Surrogate-model predictions

We ran surrogate r2SCAN+rVV10 on tetragonal Bi2OS2(001) on cubic PtP2(100) and found that its work of separation is 1.1 J/m².
When orthorhombic TiSi(001) on cubic CdTe(110) is calculated with surrogate r2SCAN+rVV10 (remark: this method failed a lab check: work of separation), the work of separation is 1.2 J/m².